These calculated values have been blurred a little, so none is exact.

For the migration barrier in all three dimensions for Ge migration by the interstitial mechanism in Y2O3 (Ia-3, bixbyite, charge +4), the approximate DFT (r2SCAN) value is about 2.08 eV.
Here the migration barrier in all three dimensions for vacancy-assisted diffusion of substitutional P on Si sites in fluorite-type NiSi2 is given by approximate DFT (r2SCAN) as 1.3 eV.
Evaluating the migration barrier in all three dimensions for C migration by the interstitial mechanism in AlN (P63mc, wurtzite, charge -2) (remark: In r2SCAN a form with the displaced host atom further from the guest, or the host further rearranged, lies up to 0.1 eV below the lowest compact form) with approximate DFT (r2SCAN) gives about 1.74 eV.
With exchange and correlation described by approximate DFT (r2SCAN), the migration energy barrier along the [0 1 0] direction for interstitial Cr diffusion in θ-Al2O3 (q=+3, unpaired electrons: 3) (remark: r2SCAN's barrier changed by +0.47 eV from the smaller supercell to the larger, so it may not be converged in the cell's size; In r2SCAN a form with the displaced host atom further from the guest, or the host further rearranged, lies up to 0.2 eV below the lowest compact form) is about 1.50 eV.
The approximate hybrid DFT (HSE06) migration barrier in all three dimensions for vacancy-assisted diffusion of substitutional Zn on Ca sites in fluorite-type CaF2 (q=-2) is 1.50 eV.
The migration energy barrier along the [0 1 0] direction obtained with approximate DFT (r2SCAN) for interstitial Mn diffusion in ordered crystalline InGaZnO4 (q=+3, unpaired electrons: 4) (remark: In r2SCAN a form with the displaced host atom further from the guest, or the host further rearranged, lies up to 0.1 eV below the lowest compact form) is about 1.05 eV.
The approximate DFT (r2SCAN) migration barrier in all three dimensions for vacancy-assisted diffusion of substitutional Al on Si sites in 3C-SiC (q=-1) (remark: The program warned of excitonic_instability at the lowest form or on the highest hop, so an electronic state may not be the lowest; At the highest saddle the closed shell isn't the lowest electronic state; If the spin changes on the way, to 2 unpaired electrons, the barrier in r2SCAN could be as low as 4.79 eV; If the spin changes on the way, to 2 unpaired electrons, the barrier in HSE06 could be as low as 5.42 eV) is about 5.7 eV.
For the migration barrier in all three dimensions for Be migration by the vacancy mechanism in BAs (F-43m, zinc-blende, on B's site, paired with a vacancy of B, charge -4) (remark: The guest and the vacancy have formal charges of one sign, so they may repel, and be kept together only by the definition; In r2SCAN a form with the empty site further from the guest, or the host further rearranged, lies up to 0.3 eV below the lowest compact form; The r2SCAN search in 216 sites also met a path whose top is at only about 3.1 eV), the approximate hybrid DFT (HSE06) value is 3.73 eV.
Approximate hybrid DFT (HSE06) puts the migration barrier in all three dimensions for interstitial P diffusion in bixbyite Y2O3 (q=-1) at about 0.6 eV.
Within the approximate hybrid DFT (HSE06) approximation, the migration energy barrier along the [0 0 1] direction for interstitial K diffusion in zircon-type ZrSiO4 (q=+1) takes the value about 0.17 eV.
The migration barrier in all three dimensions for vacancy-assisted diffusion of substitutional In on Ir sites in fcc Ir, according to approximate DFT (r2SCAN), is about 3.1 eV.
For interstitial H diffusion in hexagonal BN (q=-1), approximate DFT (r2SCAN) gives the migration energy for two-dimensional diffusion in the (0 0 1) plane as 0.47 eV.
The approximate DFT (r2SCAN) number for the migration energy for two-dimensional diffusion in the (1 0 0) plane of interstitial Ag diffusion in monoclinic HfO2 (q=+2, unpaired electrons: 1) is about 2.50 eV.
